Estimates, from a fitted model

Columns: ML-estimated energy of formation [eV/atom]; ML-estimated Young modulus [GPa]; ML-estimated melting point [K]
As3 Mn1 Zr2 = -1.0 165 1790
Ce1 Cl4 Rb1 = -2.6 29.0 993
Lu1 Mg2 = -0.09 66 1151
Br3 La1 O9 = -0.71 46.5 717
H1 Te1 Tm1 (No. 216) = -1.2 118 1673
Al2FePt = -0.69 225 1715
F1 H4 O2 Tl1 (No. 26) = -1.1 20.6 434
Al3 Dy1 = -0.45 132 1617